Neural-network predictions for materials that may not exist

At the ML model of a dielectric-dependent hybrid + spin-orbit coupling level, the interface of β-Al1.25In0.25Ga0.5O3 with β-In0.5Al1.5O3 on a (010) β-In0.25Ga1.75O3 substrate (remark: this method failed a lab check) shows a hole barrier from the first layer into the second of 0.1 eV.
At the ML model of a dielectric-dependent hybrid + spin-orbit coupling level, the interface of β-AlGa0.75In0.25O3 with β-AlGaO3 on a (−201) β-Ga2O3 substrate (remark: this method failed a lab check) shows a hole barrier from the first layer into the second of 0.1 eV.
At the ML model of a dielectric-dependent hybrid + spin-orbit coupling level, the interface of β-Ga1.5Al0.5O3 with β-Al1.25In0.25Ga0.5O3 on a (001) β-Al1.25In0.25Ga0.5O3 substrate (remark: this method failed a lab check) shows a hole barrier from the first layer into the second of 0.2 eV.
According to an ML model of a dielectric-dependent hybrid + spin-orbit coupling, the interface of β-Ga1.75In0.25O3 with β-AlGaO3 on a (001) β-In0.5Ga1.5O3 substrate (remark: this method failed a lab check) has a hole barrier from the first layer into the second of 0.1 eV.
At the ML model of a dielectric-dependent hybrid + spin-orbit coupling level, the interface of β-Al0.5In0.25Ga1.25O3 with β-In0.5Al0.5GaO3 on a (001) β-Al1.25Ga0.75O3 substrate (remark: this method failed a lab check) shows a hole barrier from the first layer into the second of -0.2 eV.
According to an ML model of a dielectric-dependent hybrid + spin-orbit coupling, the interface of Bi0.5La0.5ScO3 with SrTi0.75Sn0.25O3 on a (001) SrTiO3 substrate (remark: this method failed a lab check) has a hole barrier from the first layer into the second of 1.0 eV.
At the ML model of a dielectric-dependent hybrid + spin-orbit coupling level, the interface of Pb0.5Sr0.5HfO3 with Ba0.5Ca0.5Sn0.25Ge0.75O3 on a (001) La0.5Y0.5Al0.5Sc0.5O3 substrate (remark: this method failed a lab check) shows a hole barrier from the first layer into the second of 1.3 eV.
At the ML model of a dielectric-dependent hybrid + spin-orbit coupling level, PbHfO3/SrSnO3 on Ca0.5Pb0.5Zr0.5Hf0.5O3(001) (remark: this method failed a lab check) shows a hole barrier from the first layer into the second of 1.4 eV.
According to an ML model of a dielectric-dependent hybrid + spin-orbit coupling, the interface of Bi0.5Y0.5LuO3 with Ca0.5Pb0.5Zr0.5Sn0.5O3 on a (001) KTa0.25Nb0.75O3 substrate (remark: this method failed a lab check) has a hole barrier from the first layer into the second of 0.3 eV.
At the ML model of a dielectric-dependent hybrid + spin-orbit coupling level, the interface of lanthanum gallate with lanthanum scandate on a (001) AgNbO3 substrate (remark: this method failed a lab check) shows a hole barrier from the first layer into the second of -0.1 eV.
According to an ML model of a dielectric-dependent hybrid + spin-orbit coupling, the interface of potassium tantalate with potassium metaantimonate on a (001) BaHf0.25Ti0.75O3 substrate (remark: this method failed a lab check) has a hole barrier from the first layer into the second of 0.1 eV.
At the ML model of a dielectric-dependent hybrid + spin-orbit coupling level, the interface of Pb0.5Ba0.5HfO3 with potassium tantalate on a (001) La0.5Y0.5ScO3 substrate (remark: this method failed a lab check) shows a hole barrier from the first layer into the second of 0.7 eV.
At the ML model of a dielectric-dependent hybrid + spin-orbit coupling level, the interface of β-Ga0.75Al1.25O3 with β-Ga1.75In0.25O3 on a (001) β-Ga2O3 substrate (remark: this method failed a lab check) shows a hole barrier from the first layer into the second of -0.2 eV.
According to an ML model of a dielectric-dependent hybrid + spin-orbit coupling, the interface of Ba0.5Pb0.5Hf0.25Sn0.75O3 with Ba0.5Sr0.5Zr0.75Sn0.25O3 on a (001) Sr0.5Ca0.5ZrO3 substrate (remark: this method failed a lab check) has a hole barrier from the first layer into the second of 0.6 eV.
At the ML model of a dielectric-dependent hybrid + spin-orbit coupling level, PbTiO3/Sr0.5Ca0.5Hf0.75Sn0.25O3 on NaTa0.5Nb0.5O3(001) (remark: this method failed a lab check) shows a hole barrier from the first layer into the second of 1.7 eV.
According to an ML model of a dielectric-dependent hybrid + spin-orbit coupling, the interface of PbGe0.75Hf0.25O3 with lead titanate on a (001) Ba0.5Pb0.5Ti0.25Ge0.75O3 substrate (remark: this method failed a lab check) has a hole barrier from the first layer into the second of -0.4 eV.
At the ML model of a dielectric-dependent hybrid + spin-orbit coupling level, the interface of KNb0.25Ta0.75O3 with NaNb0.25Ta0.75O3 on a (001) SrTiO3 substrate (remark: this method failed a lab check) shows a hole barrier from the first layer into the second of 0.1 eV.
According to an ML model of a dielectric-dependent hybrid + spin-orbit coupling, Sr0.5Pb0.5HfO3/Ba0.5Pb0.5SnO3 on La0.5Y0.5ScO3(001) (remark: this method failed a lab check) has a hole barrier from the first layer into the second of 0.8 eV.
At the ML model of a dielectric-dependent hybrid + spin-orbit coupling level, the interface of lanthanum scandate with Pb0.5Ba0.5HfO3 on a (001) SrTiO3 substrate (remark: this method failed a lab check) shows a hole barrier from the first layer into the second of -0.5 eV.
At the ML model of a dielectric-dependent hybrid + spin-orbit coupling level, the interface of Ba0.5Pb0.5Sn0.75Ti0.25O3 with Pb0.5Ca0.5SnO3 on a (001) KNbO3 substrate (remark: this method failed a lab check) shows a hole barrier from the first layer into the second of -0.3 eV.
At the ML model of a dielectric-dependent hybrid + spin-orbit coupling level, the interface of β-Al1.5In0.25Ga0.25O3 with β-Al1.25In0.5Ga0.25O3 on a (−201) β-Al0.75Ga1.25O3 substrate (remark: this method failed a lab check) shows a hole barrier from the first layer into the second of -0.3 eV.
According to an ML model of a dielectric-dependent hybrid + spin-orbit coupling, the interface of Ba0.5Sr0.5Sn0.25Ge0.75O3 with Pb0.5Ba0.5SnO3 on a (001) KTaO3 substrate (remark: this method failed a lab check) has a hole barrier from the first layer into the second of 0.0 eV.
At the ML model of a dielectric-dependent hybrid + spin-orbit coupling level, the interface of Sr0.5Ba0.5ZrO3 with barium titanate on a (001) SrTiO3 substrate (remark: this method failed a lab check) shows a hole barrier from the first layer into the second of -0.8 eV.
At the ML model of a dielectric-dependent hybrid + spin-orbit coupling level, the interface of β-Ga1.75In0.25O3 with β-Ga1.25Al0.75O3 on a (001) β-Al0.75In0.25GaO3 substrate (remark: this method failed a lab check) shows a hole barrier from the first layer into the second of 0.0 eV.
At the ML model of a dielectric-dependent hybrid + spin-orbit coupling level, AgNbO3/Ca0.5Pb0.5ZrO3 on SrTiO3(001) (remark: this method failed a lab check) shows a hole barrier from the first layer into the second of -0.4 eV.
At the ML model of a dielectric-dependent hybrid + spin-orbit coupling level, the interface of barium titanate with silver antimonate on a (001) Na0.5Ag0.5TaO3 substrate (remark: this method failed a lab check) shows a hole barrier from the first layer into the second of -0.3 eV.
At the ML model of a dielectric-dependent hybrid + spin-orbit coupling level, the interface of lead titanate with barium stannate on a (001) PbHf0.25Sn0.75O3 substrate (remark: this method failed a lab check) shows a hole barrier from the first layer into the second of 1.6 eV.
At the ML model of a dielectric-dependent hybrid + spin-orbit coupling level, the interface of Y0.5La0.5InO3 with LaY0.75In0.25O3 on a (001) SrTiO3 substrate (remark: this method failed a lab check) shows a hole barrier from the first layer into the second of 0.2 eV.
At the ML model of a dielectric-dependent hybrid + spin-orbit coupling level, the interface of lead metastannate with LaIn0.75Al0.25O3 on a (001) KNbO3 substrate (remark: this method failed a lab check) shows a hole barrier from the first layer into the second of 0.3 eV.
According to an ML model of a dielectric-dependent hybrid + spin-orbit coupling, KTaO3/Sr0.5Ca0.5SnO3 on SrSnO3(001) (remark: this method failed a lab check) has a hole barrier from the first layer into the second of 0.6 eV.
According to an ML model of a dielectric-dependent hybrid + spin-orbit coupling, the interface of La0.5Bi0.5Sc0.5In0.5O3 with Sr0.5Ba0.5HfO3 on a (001) SrTiO3 substrate (remark: this method failed a lab check) has a hole barrier from the first layer into the second of 1.3 eV.
At the ML model of a dielectric-dependent hybrid + spin-orbit coupling level, the interface of barium titanate with Pb0.5Ba0.5TiO3 on a (001) YSc0.25In0.75O3 substrate (remark: this method failed a lab check) shows a hole barrier from the first layer into the second of -0.6 eV.